Mg2B2O5 in P1 was studied in ML-r²SCAN (remark: without LO-TO splitting), where its top zone-centre optical mode equals 1484 cm^-1. GaAu3BaS4 in Pnna, no. 52 was studied in ML-r²SCAN (remark: without LO-TO splitting), where its top zone-centre optical mode equals 384 cm^-1. Within ML-r²SCAN, Hf2Ni2InBi in I-42d (remark: without LO-TO splitting) is found to have a top zone-centre optical mode of 228 cm^-1. CsNH2SeO3 in P21/c was studied in ML-r²SCAN (remark: without LO-TO splitting), where its top zone-centre optical mode equals 3317 cm^-1. Sc7La9O24 in P-1, no. 2 was studied in ML-r²SCAN (remark: without LO-TO splitting), where its top zone-centre optical mode equals 675 cm^-1. AlSe2O3F5 in Pmc21, no. 26 was studied in ML-r²SCAN (remark: without LO-TO splitting), where its top zone-centre optical mode equals 929 cm^-1. Co2AgTeO6 in P1, no. 1 was studied in ML-r²SCAN+U (remark: without LO-TO splitting), where its top zone-centre optical mode equals 645 cm^-1. Within ML-r²SCAN, Co2Bi2Se3S3 in Pnma (remark: without LO-TO splitting) is found to have a top zone-centre optical mode of 349 cm^-1. Within ML-r²SCAN, CdGa2SiP4 in I-42m (remark: without LO-TO splitting) is found to have a top zone-centre optical mode of 471 cm^-1. Within ML-r²SCAN, W2Pt2Lu8Ca2O23 in P312, no. 149 (remark: without LO-TO splitting) is found to have a top zone-centre optical mode of 792 cm^-1. Within ML-r²SCAN, LaRhGe in P213 (remark: without LO-TO splitting) is found to have a top zone-centre optical mode of 256 cm^-1. Al2Ga3P3Se3 in Pmm2, no. 25 was studied in ML-r²SCAN (remark: without LO-TO splitting), where its top zone-centre optical mode equals 445 cm^-1.